Learned estimates of DFT results for real and hypothetical materials (not calculations):

[ML-r2SCAN with HSE06 band edges] Y2Ge2O7 (space group Pmma, no. 51), Zn_Y center, in the growth limit that most favours this defect (remark: further charges may be stable): defect formation energy at mid-gap = 1.08 eV
[ML-r2SCAN with HSE06 band edges] Ba2Sn (space group Pnma), Nd on Sn's site, in the growth that favours it most (remark: further charges may be stable): defect formation energy at mid-gap = 1.27 eV
[ML-r2SCAN+rVV10 with HSE06 band edges] RuTeSe (space group Pca21, no. 29), Se_Te center, in the growth limit that most favours this defect (remark: further charges may be stable): defect formation energy at mid-gap = 0.14 eV
[ML-r2SCAN with HSE06 band edges] RaCaO2 (space group P3121, no. 152), Ra_Ca center, in the growth limit that most favours this defect (remark: further charges may be stable): defect formation energy at mid-gap = 0.82 eV